Task: estimate the ML model of a dielectric-dependent hybrid + spin-orbit coupling result for LaScO3/CaSnO3 on SrZr0.5Hf0.5O3(001) (remark: this method failed a lab check).
Answer: valence-band offset (LaScO3 minus CaSnO3) 0.67 eV

Q: What does an ML model of a dielectric-dependent hybrid + spin-orbit coupling give for β-Ga2O3/β-AlScO3 on β-Al1.5Ga0.5O3(001) (remark: this method failed a lab check)?
A: The conduction-band offset (β-AlScO3 minus β-Ga2O3) is 1.82 eV.

Task: estimate the ML model of a calculation of effective masses (r2SCAN on HSE06's structure, without spin-orbit coupling) result for Sr3As2O2S6 in C2/m.
Answer: avg. mh* 1.16 m₀

Task: estimate the ML-HSE06 result for GeSiS glass (atomic ratio Ge:Si:S = 21:8:71) (remark: a learned potential made the glass).
Answer: estimated band gap (tail states excluded) 3.22 eV

Q: What does ML-r2SCAN+rVV10 give for BiGaO3 (100) grown on NaMgF3 (010) (remark: this method failed a lab check)?
A: The interfacial work of separation is 1.18 J/m².

Q: What does ML-r2SCAN give for YCaFe in P-62m?
A: The G is 19.1 GPa.

Q: What does ML-r2SCAN+rVV10 give for FeNi (101) grown on InP (111)A, lattice match 3 (remark: this method failed a lab check)?
A: The interfacial work of separation is 2.45 J/m².

Task: estimate the ML-HSE06 result for BiCoPbO5 in C2/c.
Answer: electronic contribution to the dielectric constant 5.77

Q: What does ML-HSE06 + spin-orbit coupling give for the junction between GaAsSb (Sb fraction 0.8125) and GaSb grown on AlAs0.71Sb0.29(110) (remark: this method failed a lab check)?
A: The valence-band offset (GaAs0.1875Sb0.8125 minus GaSb) is -0.17 eV.

Q: What does ML-r2SCAN+rVV10 with HSE06 band edges give for interstitial H in As2Te3 in Cm (remark: further charges may be stable)?
A: The E(1-/0) - E_VBM is 0.55 eV.

Task: estimate the ML-r2SCAN result for Sc3InS6 in Cmc21.
Answer: isotropic average of the lattice thermal conductivity tensor at room temperature without isotopic disorder (phonon Boltzmann equation, r2SCAN meta-GGA) 1.97 W/(m K)

Task: estimate the ML-r2SCAN result for SrCdZr2O6 in Cmmm.
Answer: mh 1.81 m₀

Task: estimate the ML-r2SCAN result for Co alloyed with O (T = 600 K).
Answer: GB segregation free energy -1.03 eV

Task: estimate the ML-HSE06 result for TaAg8Ge7Si8Te24 in Cm.
Answer: estimated energy band gap 0.46 eV

Task: estimate the ML-HSE06 + spin-orbit coupling result for the junction between In0.625Al0.375As0.9375P0.0625 and MgS grown on GaAs(110) (remark: this method failed a lab check).
Answer: valence-band offset (In0.625Al0.375As0.9375P0.0625 minus MgS) 2.54 eV

Task: estimate the ML-r2SCAN+rVV10 result for the (100) surface of ZnP3Br2 in I-42d.
Answer: surface energy σ 0.23 J/m²

Q: What does ML-r2SCAN+rVV10 with HSE06 band edges give for the cubic HfO2 (111)/Ba4Sb2O (101) interface?
A: The valence-band offset (HfO2 minus Ba4Sb2O) is -4.48 eV.

Q: What does ML-r2SCAN give for neutral V_Cs in CsFeC3ClF9 in P213 (under cesium-rich conditions)?
A: The defect formation energy is 6.10 eV.

Task: estimate the ML-r2SCAN result for neutral V_N in HfTcN2 in Pmmn (under nitrogen-rich conditions).
Answer: defect formation energy 0.83 eV

Q: What does ML-r2SCAN, quasi-harmonic to first order give for InCoCuNi8BRu in Pc?
A: The average linear CTE at room temperature (r2SCAN) is 11.8 ×10⁻⁶ K⁻¹.

Task: estimate the ML-PBEsol result for Pt2HgH2 in I4/mmm.
Answer: bulk resistivity at room temperature 8.7 μΩ cm

Q: What does an ML model of the study of adsorption in HSE06+D4 (starting from r2SCAN's structures) give for SrTi(BO3)2 (10-14) in R-3?
A: The E_ads of H2O (HSE06+D4) is -0.93 eV.

Task: estimate the ML-r2SCAN+rVV10 with HSE06 band edges result for Td-WTe2/monolayer h-BN (remark: this method failed a lab check).
Answer: barrier height ΦBn 3.49 eV

Task: estimate the ML-r2SCAN with HSE06 band edges result for a WIr/InAs (110) stack (remark: this method failed a lab check).
Answer: barrier height ΦBn -0.50 eV